Approximate values from a learned model for real and hypothetical materials (not simulated directly).

trigonal In2CrO6 [No. 150], O(i) center; ML-r2SCAN with HSE06 band edges (remark: further charges may be stable); E(+1/0) - E_VBM: 1.3 eV
Cd(0001)/single-layer BiOCl; ML-r2SCAN+rVV10; ideal work of separation (unrelaxed): 0.3 J m-2
Co [P63/mmc], dilute Ni solute; ML-r²SCAN; solution energy referenced to the solute's elemental chemical potential: 0.1 eV
cubic AgBr(100) grown on orthorhombic Ag2GeS3(110); ML-r2SCAN+rVV10 (remark: this method failed a lab check); W_sep: 0.5 J m-2
monolayer BiOI on CoSi2(111); ML-r2SCAN+rVV10 with HSE06 band edges (remark: this method failed a lab check); Schottky barrier height for electrons: 0.1 eV
cubic SrO(100) grown on rock-salt SrPo(100); ML-r2SCAN+rVV10 with HSE06 band edges; VBO (SrO relative to SrPo): -2.0 eV
silicon aluminum lithium barium oxide glass (Si0.5Al0.21Li0.16Ba0.13O1.525); ML-r²SCAN (remark: a learned potential made the glass); total dielectric constant (electronic + ionic): 6.9
orthorhombic Mg8RhIr2(114) surface [No. 71]; ML-r²SCAN; surface energy σ: 1.1 J m-2
tetragonal SrAl3Si(103) surface [No. 107]; ML-GGA-PBEsol; surface energy σ: 0.8 J m-2
CoSi2(111)/single-layer GeSe; ML-r2SCAN+rVV10 with HSE06 band edges (remark: this method failed a lab check); Schottky barrier height for electrons: 1.2 eV
AlGaSb (Al fraction 0.5625)/In0.25Al0.5Ga0.25Sb interface, strained to Al0.5625Ga0.4375Sb (001); ML-HSE06 + spin-orbit coupling (remark: this method failed a lab check); VBO (Al0.5625Ga0.4375Sb relative to In0.25Al0.5Ga0.25Sb): -0.1 eV
tetragonal Pt2Si(101)/orthorhombic SiS2(010) stack; ML-r2SCAN+rVV10 with HSE06 band edges (remark: this method failed a lab check); Schottky barrier height for electrons: 1.3 eV
hexagonal YAgSn [No. 186]; ML-r2SCAN+rVV10; predicted band gap: 0.0 eV
monoclinic Be2MgMoO6 [No. 14]; ML-r²SCAN; ε∞: 4.6
NiSi2 on Ge(111); ML-r2SCAN with HSE06 band edges (remark: this method failed a lab check); Schottky barrier height for electrons: 0.6 eV
Sr3BaO4 [Imm2]; ML-HSE; predicted band gap: 3.8 eV
β-(In0.25Ga0.75)2O3/β-(Al0.75Ga0.25)2O3 interface, strained to β-Al0.25In0.25Ga1.5O3 (010); an ML model of a dielectric-dependent hybrid + spin-orbit coupling (remark: this method failed a lab check); CBO (β-Al1.5Ga0.5O3 relative to β-In0.5Ga1.5O3): 1.9 eV
AlGaSb (Al fraction 0.875)/InAlSb (In fraction 0.3125) interface, strained to GaAs0.6875P0.3125 (001); ML-HSE06 + spin-orbit coupling (remark: this method failed a lab check); CBO (In0.3125Al0.6875Sb relative to Al0.875Ga0.125Sb): 0.0 eV
R-3c IrF3(10-14) on Fm-3m PbF2(111); ML-r2SCAN+rVV10 with HSE06 band edges; VBO (IrF3 relative to PbF2): 1.6 eV
rhombohedral MgV4GaO8 [No. 160]; ML-r2SCAN+U and HSE06; ε∞: 5.1
orthorhombic Y3Ge4(001)/CaFe2O4-type SrY2O4(001) stack; ML-r2SCAN+rVV10 with HSE06 band edges (remark: this method failed a lab check); Schottky barrier height for electrons: 1.3 eV
orthorhombic Ti3TaMn4(112) surface [No. 47]; ML-RPBE; sulfur adsorption energy calculated with the RPBE functional: -2.9 eV
monoclinic Ca2VN3 [No. 15], Se(N) center; ML-DD-RSH-CAM (remark: further charges may be stable); E(+1/0) - E_VBM: 1.8 eV
tetragonal In2GeSe [No. 122], N(Ge) center; ML-HSE (remark: further charges may be stable); E(+1/0) - E_VBM: 0.5 eV